Approximate values: calculated results with some random noise added.

Evaluating the ΔE_v (WTeSe relative to HfSSe) for 1L-HfSSe/1L-WTeSe (remark: this method failed a lab check: barrier for holes) with approximate r2SCAN+rVV10 with HSE06 band edges gives about 0.9 eV.
Approximate r2SCAN+rVV10 with HSE06 band edges | 1L-W0.25Mo0.75Te2/1L-WTeSe (remark: this method failed a lab check: barrier for holes) | ΔE_v (WTeSe relative to Mo0.75W0.25Te2) | about 0.09 eV
Turning to WSeTe on CdPSe3 (remark: this method failed a lab check: barrier for holes), the approximate r2SCAN+rVV10 with HSE06 band edges ΔE_v (CdPSe3 relative to WSeTe) amounts to -1.50 eV.
For 1L-HfNCl/1L-ZrNI (remark: this method failed a lab check: barrier for holes), we find the approximate r2SCAN+rVV10 with HSE06 band edges ΔE_v (ZrNI relative to HfNCl) to be 2.41 eV.
Estimated ΔE_v (TiNBr relative to BiBrTe) for 1L-BiBrTe/1L-TiNBr (remark: this method failed a lab check: barrier for holes) (approximate r2SCAN+rVV10 with HSE06 band edges): -0.73 eV.
System: CdI2 on HfSe2 (remark: this method failed a lab check: barrier for holes); functional: approximate r2SCAN+rVV10 with HSE06 band edges; ΔE_v (HfSe2 relative to CdI2): about 0.7 eV.
The approximate r2SCAN+rVV10 with HSE06 band edges prediction for the ΔE_v (ZrSe3 relative to LaOCl) of 1L-LaOCl/1L-ZrSe3 (remark: this method failed a lab check: barrier for holes) is 2.96 eV.
The ΔE_v (PtSTe relative to BiI3) obtained with approximate r2SCAN+rVV10 with HSE06 band edges for 1L-BiI3/1L-PtSTe (remark: this method failed a lab check: barrier for holes) is 2.03 eV.
Within approximate r2SCAN+rVV10 with HSE06 band edges, the ΔE_v (HfSeS relative to SnO) for 1L-SnO/1L-HfSeS (remark: this method failed a lab check: barrier for holes) comes to about 0.5 eV.
Property: ΔE_v (ZrS2 relative to MoSeS); system: MoSeS on ZrS2 (remark: this method failed a lab check: barrier for holes); approximate r2SCAN+rVV10 with HSE06 band edges value: -0.09 eV.
This section concerns 1L-SnS2/1L-CdI2 (remark: this method failed a lab check: barrier for holes), whose ΔE_v (CdI2 relative to SnS2) in approximate r2SCAN+rVV10 with HSE06 band edges is 0.78 eV.
